Estimated by a model fitted to DFT

| compound | symmetry | system | functional | result |
|---|---|---|---|---|
| germanium | - | antimony substituting for germanium paired with a nitrogen interstitial | ML-estimated HSE06 | binding energy at E_F = the conduction band's bottom 0.57 eV |
| C | Fd-3m | Sc_C-V_C complex | estimated HSE06 | energy released by the reaction Sc_C(0) + v_C(+1) → Sc_C–v_C(+1) 8.44 eV |
| monoclinic HfO2 | - | nearest-neighbour configuration of Cu on the Hf sublattice and an empty O lattice site | surrogate HSE06 | equilibrium binding energy at the conduction band's bottom 0.9 eV |
| α-Al2O3 | - | Be_Al-N_O complex | ML-predicted HSE06 | binding energy with the Fermi level at the valence band's top 2.01 eV |
| zinc-blende SiGe | - | complex of B at a Ge site and a Be atom occupying a Ge site, an ordered alloy | ML-predicted HSE06 | binding energy with the Fermi level at the valence band's top -0.7 eV |
| α-quartz SiO2 | - | Li_i defect as a nearest neighbour of the F-on-O substitution | ML-predicted HSE06 | neutral binding energy 4.28 eV |
| fluorite CeO2 | - | Sc_Ce-Y_Ce pair | surrogate HSE06 | pair binding energy at total charge -2 0.11 eV |
| monoclinic ZrO2 | - | complex of an Ag_Zr substitution and Si substituting for Zr | surrogate HSE06 | fixed-charge binding energy (q = -1) 1.04 eV |
| 3C-SiC | - | Cl on C's site next to In on C's site | ML-HSE06 | binding energy evaluated at the conduction band's bottom 0.77 eV |
| antiferrodistortive SrTiO3 | - | substitutional P on the Ti site immediately neighbouring the In-on-Ti substitution | ML-HSE06 | binding energy of the neutral pair 3.08 eV |
| rutile SnO2 | P42/mnm | complex of substitutional Ag on the Sn sublattice and a Ca atom occupying a Sn site | ML-predicted HSE06 | complex binding energy, Ag_Sn(0) + Ca_Sn(-1) → Ag_Sn–Ca_Sn(-1) 1.28 eV |
| bixbyite In2O3 | - | nearest-neighbor pair of titanium in place of one indium atom and nitrogen in place of one oxygen atom | ML-estimated HSE06 | binding energy (positive if they attract) (N_O(+4) + Ti_In(+1) → N_O–Ti_In(+5)) -1.03 eV |
| Hf0.5Zr0.5O2 in hafnia's polar orthorhombic form, with Hf and Zr in alternate (001) planes | - | complex of Al substituting for Zr and a N atom at an interstitial site | surrogate HSE06 | fixed-charge binding energy for Al_Zr(-1) + N_i(0) → Al_Zr–N_i(-1) 0.55 eV |
| cubic Y2O3 | Ia-3 | nearest-neighbor pair of substitutional tantalum on the yttrium sublattice and a Ca_Y substitution | estimated HSE06 | binding energy for all-neutral constituents 4.66 eV |
| β-Ga2O3 | - | first-neighbour pair formed by C at a site normally held by O and O at an interstitial site | estimated HSE06 | association energy for C_O(+2) + O_i(0) → C_O–O_i(+2) 3.58 eV |
| zinc-blende CdTe | F-43m | Ga on Cd's site next to La on Cd's site | surrogate HSE06 | complex binding energy, Ga_Cd(+1) + La_Cd(+1) → Ga_Cd–La_Cd(+2) -0.15 eV |